Within ML-r2SCAN + SOC, GaNi2SbTi2 [I-42d] is found to have a conduction-band spin splitting Δ_c of 0.1 meV.